Please note that all values here are machine-learned estimates of the indicated method's results, not actual calculations or measurements. Some random noise has been added.

Q: What is the ML-predicted r2SCAN relaxed separation energy per unit area for the Ag(111)/IrO2(110) (rutile structure) junction incorporating O impurities at 1.1e15 cm⁻² (remark: not checked against measurements)? A: about 2.1 J/m2.
In the case of Fe at an interstitial site paired with one Zn atom in place of a host Si atom at nearest-neighbour distance in SiC (P63mc), the binding energy (separated minus paired, all defects neutral) from ML-predicted HSE06 is about 3.6 eV.
Estimated relaxed interfacial work of separation for Ru(0001) on Pd-ended delafossite-type PdCoO2(0001) with 4.2e14 atoms/cm² of O trapped beneath the film (remark: this method has passed no lab check, and failed one on pairs that react) (ML-predicted r2SCAN+rVV10): 3.7 J/m2.
The work of separation for the Ag(111)/B-ended TaB2(0001) (aluminium diboride structure) stack with F impurities at 1.0e15 cm⁻² between the layers (remark: not checked against measurements), according to ML-predicted r2SCAN, is 0.28 J/m².
[ML-predicted HSE06] The neutral complex binding energy for Mg on the Ge sublattice and a single As atom replacing Ge side by side in SiGe is 1.5 eV.
The ML-predicted r2SCAN energy of segregation (dopant at the optimal interface site minus dopant in the semiconductor) for Ba on SiGe(110) with one Zn atom in place of a host Si atom at the interface (remark: an idealized interface) is about -1.33 eV.
Estimated best-site segregation energy for interstitial vanadium at the IrGe/Ge(110) interface (remark: an idealized interface) (ML-predicted r2SCAN): -3.81 eV.
